formula	space group	case	functional	remark	result
CaNdO₉WZr₂	Pmn2₁	-	ML-DFT (r2SCAN)	without LO-TO splitting	highest phonon wavenumber at q = 0 (without LO–TO splitting) 826 cm-1
Ga₂Ru₄SnZn(211) slab	P4/mmm	-	ML-r²SCAN+rVV10	-	E_vac − E_F 4.6 eV
LiMnNaTe₂(101̄0) slab	P3m1	-	ML-r²SCAN+rVV10	-	IP 4.3 eV
CdCl₆KU	P3̄1c	-	ML-r²SCAN+U	-	predicted energy gap 2.1 eV
Ag₅Sn₃Sr₂	Ibam	-	ML-DFT (r2SCAN)	-	predicted energy gap 0.0 eV
O₆Sr₂WZn	P2₁/c	-	ML-DFT (r2SCAN)	without LO-TO splitting	highest phonon wavenumber at q = 0 (without LO–TO splitting) 836 cm-1
CuMg11Ga	C2/m	-	ML-DFT (r2SCAN)	-	ΔH_f 0.0 eV/atom
Cu₃S₄Se₂V	Cc	Al_Cu defect	ML-r²SCAN+rVV10 with HSE06 band edges	further charges may be stable	trap level E_t − E_v (0/+) 0.8 eV
Sn2Mo6As9Ru3O35	P21	-	ML-DFT (r2SCAN)	-	plasma frequency ω_p 0.4 eV
C₂NTi₂Y	P4̄3m	-	ML-DFT (r2SCAN)	-	bulk elastic modulus 213 GPa
Nb3W2SiB2	Fmm2	-	ML-DFT (r2SCAN)	-	ΔH_f -0.6 eV/atom
NaPbBr3Cl2	Pnma	-	ML-DFT (r2SCAN)	-	bulk elastic modulus 11 GPa
CdNa₂O₆Pd₂	C2/m	temperature: 300	ML-r²SCAN+rVV10	-	r2SCAN-BTE orientationally averaged lattice thermal conductivity at 300 K in the isotopically pure limit 9 W m⁻¹ K⁻¹
MoO₆Pr₂	P1̄	-	ML-r²SCAN+U and HSE06	-	high-frequency dielectric constant 4.3
In0.8125Al0.1875As0.375P0.625/GaAs0.5625Sb0.4375 on InP(001)	-	-	ML-HSE06 + SOC	this method failed a lab check	valence band step from the second layer to the first layer -0.7 eV
bilayer ZrTiS4	-	-	ML-r²SCAN+rVV10	this method failed a lab check	work of separation 0.30 J/m2